Bi(0001)–ML ZrS2 interface by ML-r²SCAN+rVV10 → energy per unit area to separate the interface into unrelaxed slabs 0.3 J/m²
(001)-oriented tetragonal InBa8 surface (I4/mmm) by ML-r²SCAN+rVV10 → surface energy 0.4 J/m²